Estimated by a model fitted to DFT

LaOBr(001)/PbO(100) | surrogate r2SCAN+rVV10 | ideal work of separation: 0.23 J/m^2
Y(0001) in contact with YB-ended YB2(11−21) | surrogate r2SCAN+rVV10 (remark: this method has passed no lab check, and failed one on pairs that react) | ideal work of separation: 2.79 J/m^2
P4132 Mo3Al2C(110) on Fm-3m Li3Sb(110) | surrogate r2SCAN+rVV10 (remark: this method failed a lab check: work of separation) | ideal work of separation: 1.86 J/m^2
Pm(0001)/TmAu(111) | surrogate r2SCAN+rVV10 | ideal work of separation: 2.34 J/m^2
Fm-3m Pd(111) on Fm-3m LaMg3(100) | surrogate r2SCAN+rVV10 | ideal work of separation: 3.7 J/m^2
Al(111) on Ta-ended Ta2B(001) (CuAl2 structure) | surrogate r2SCAN+rVV10 (remark: this method has passed no lab check, and failed one on pairs that react) | ideal work of separation: 3.6 J/m^2
SiO2(101) [P41212]/SrCl2(111) | surrogate r2SCAN+rVV10 | ideal work of separation: 1.72 J/m^2
WC(10-10)/AlTi4N3(0001) | surrogate r2SCAN+rVV10 | ideal work of separation: 6.43 J/m^2
Im-3m Cr(100) on I-42m Cu2ZnSiTe4(001) | surrogate r2SCAN+rVV10 (remark: this method failed a lab check: work of separation) | ideal work of separation: 1.8 J/m^2
Cd(0001) in contact with ZnF2(100) | surrogate r2SCAN+rVV10 (remark: this method has passed no lab check, and failed one on pairs that react) | ideal work of separation: 0.41 J/m^2
Au(111)/TaC(100) | surrogate r2SCAN+rVV10 | ideal work of separation: 1.75 J/m^2
Pt(110)/PbTi3O7(100) | surrogate r2SCAN+rVV10 (remark: this method failed a lab check: work of separation) | ideal work of separation: 1.06 J/m^2
ScPd3(111)/BaNbO3(100) | surrogate r2SCAN+rVV10 | ideal work of separation: 1.99 J/m^2
MoO3(100)/InS(010) | surrogate r2SCAN+rVV10 | ideal work of separation: 0.38 J/m^2
PdGa(100)/In(110) | surrogate r2SCAN+rVV10 | ideal work of separation: 1.73 J/m^2
SrBiO3(011)/BaCu2O2(100) | surrogate r2SCAN+rVV10 | ideal work of separation: 1 J/m^2